| crystal | symmetry | functional | size of the spin polarisation at Fermi level [%] |
|---|---|---|---|
| MnCo3Sn2 | P31m | ML-r²SCAN | 12.4 |
| Mn15B16As | Cm | ML-r²SCAN | 14.4 |